Machine-learning estimates, not calculations

Compound & Method & Remark & Work of separation [J/m²] \\
\hline
hexagonal PtSn(10$\bar{1}$1)/orthorhombic Pb$_2$OClF(111) & ML-estimated r2SCAN+rVV10 & this method failed a lab check: work of separation & 0.94 \\